Estimates, from a fitted model

ML-estimated enthalpy of formation from the elements [eV atom⁻¹]:
CaTb2O4, -3.68
NiBi₂O₄, -1.27
Ge3Cl7, -0.95
YBrO (P4/nmm), -3.31
Sc₄Si₃, -0.89
BiRh₃F₁₂, -1.86
La₀.₉Tb₀.₁H₁.₉, -0.72
Eu₂CaO₄, -3.38
Ba2NF, -1.99
Li₀.₇₈Co₀.₈₅Cr₀.₁₅O₂, -1.71
PdGe₄, -0.17
W0.49Mo0.51Si2, -0.40
TmAs2, -1.01
Ti₂Rh₃Si (P6₃/mmc, #194), -0.87
FeH2, 0.00
MgPt₂, -0.60
RbMn₂Ru₃, 0.09
Hf3Cu2Rh2O7, -2.45
Ni₅Al₆, -0.60
Cs₂CdGeI₂Br₄, -1.24
Y₅Cd₃, -0.32
Ni₁.₄₉Fe₁.₅₁O₄, -1.55
InCu₃, -0.06
Y₂GaI₉, -1.28
TmZn₁₃, -0.20
Ge0.89Ga1.6Al0.4, -0.05
AlCo₂P (Fm-3m, #225), -0.61
Fe₁.₅Co₁.₅N₁.₁, -0.09
Co₂Rh₇, 0.02
K2Zn3H8, -0.18
KNbO₄, -2.11
Ge3Mn9NiO16, -2.02